ML estimates for known or invented materials (not calculations).

Calculations on Si(Sb) in Ca3LaGaSb4 in R3c with ML-HSE06 (remark: further charges may be stable) yield a transition level above valence band (0/-1) of 0.02 eV.
Calculations on Al(Sn) in Li2SnSe2S in Cmc21 with ML-r2SCAN+rVV10 with HSE06 band edges (remark: further charges may be stable) yield a transition level above valence band (0/-1) of 0.90 eV.
With ML-r2SCAN+rVV10 with HSE06 band edges, we obtain for V(S) in Li3NbSe2S2 in Pc (remark: further charges may be stable) a transition level above valence band (0/-1) of 3.01 eV.
Calculations on F(i) in CsRbTcClF5 in P21212 with ML-r2SCAN with HSE06 band edges (remark: further charges may be stable) yield a transition level above valence band (0/-1) of 1.81 eV.
Calculations on Co on Sr's site in Sr3Al3Ge2SbO14 in P321 with ML-HSE06 (remark: further charges may be stable) yield a transition level above valence band (0/-1) of 4.25 eV.
Calculations on O(i) in Co3Ga4(PO4)6 in P-1 with ML-r2SCAN with HSE06 band edges (remark: further charges may be stable) yield a transition level above valence band (0/-1) of 2.45 eV.
With ML-HSE06, we obtain for F(Cd) in Cd2ZnTe3 in Imm2 (remark: further charges may be stable) a transition level above valence band (0/-1) of 0.31 eV.
Calculations on Li on Mg's site in Mg2P2O7 in C2/m with ML-r2SCAN with HSE06 band edges (remark: further charges may be stable) yield a transition level above valence band (0/-1) of 1.82 eV.
With ML-HSE06, we obtain for Li(Cd) in CsHoCdTe3 in Cmcm (remark: further charges may be stable; 4f levels left out) a transition level above valence band (0/-1) of 0.07 eV.
Calculations on v(Pd) in Mg6VPd3O13 in P21/c with ML-r2SCAN with HSE06 band edges (remark: further charges may be stable) yield a transition level above valence band (0/-1) of 0.53 eV.
With ML-DD-RSH-CAM, we obtain for Br(Se) in 2H ε-GaSe (remark: further charges may be stable) a transition level above valence band (0/-1) of 1.67 eV.
Calculations on F(O) in BaZnTe2O7 in Ama2 with ML-r2SCAN with HSE06 band edges (remark: further charges may be stable) yield a transition level above valence band (0/-1) of 2.58 eV.